Properties predicted by machine learning for real and hypothetical materials (not first-principles results).

With ML-r2SCAN on a learned potential's paths, we obtain for Na interstitial migration in Na₃AsS₄ (sodium thioarsenate) (space group Pmn2₁) (ion charge: 1, path: the easiest) an activation barrier for hopping of 0.23 eV. Calculations on Pt3Nb on amorphous ZrO2 with ML-DFT (r2SCAN) (remark: a learned potential made the glass; this method failed a lab check) yield an effective work function of 4.65 eV. Calculations on MgCr₃GeP₂O₁₂ (space group C2/m) with ML-r2SCAN+U and HSE06 yield a high-frequency relative permittivity of 3.32. Calculations on the junction between In₀.₁₂₅Al₀.₈₇₅As₀.₅P₀.₅ and AlAs, strained to GaP (001) with ML-HSE06 + spin-orbit coupling (remark: this method failed a lab check) yield a conduction-band edge of AlAs above that of In₀.₁₂₅Al₀.₈₇₅As₀.₅P₀.₅ of 0.00 eV.